Surrogate-model predictions

When a vacancy on the Hf sublattice and one Ba atom in place of a host Hf atom side by side in monoclinic HfO2 is calculated with ML-predicted HSE06, the charge-conserving binding energy for Ba_Hf(0) + v_Hf(0) → Ba_Hf–v_Hf(0) is 2.66 eV.

We ran ML-estimated HSE06 on a Se_Si substitution paired with a Be interstitial in 4H-SiC and found that its binding energy of the +1 complex is 0.9 eV.

We ran surrogate HSE06 on F substituting for O paired with Br at a site normally held by O at nearest-neighbour distance in α-Al2O3 and found that its binding energy for all-neutral constituents is 2.43 eV.

We ran estimated HSE06 on B on the Ga sublattice adjacent to one Hf atom in place of a host Ga atom in wurtzite GaN and found that its binding energy when E_F lies at mid-gap is 0.16 eV.